Estimated by a model fitted to DFT

ML-estimated r²SCAN+rVV10 run on Mg₂Ge(110) on BiAlO₃(112̄0) finished: work of separation = 2 J/m²
ML-estimated r²SCAN+rVV10 run on NdTe(100) on Sb₂Te₃(0001) (remark: this method failed a lab check: work of separation) finished: work of separation = 0.6 J/m²